Rough figures, taken from calculations and perturbed at random

With approximate HSE, we obtain for calcium incorporated on the hafnium sublattice paired with the oxygen vacancy in monoclinic hafnium oxide a trap level Et − Ev (-1/-2) of 5.05 eV.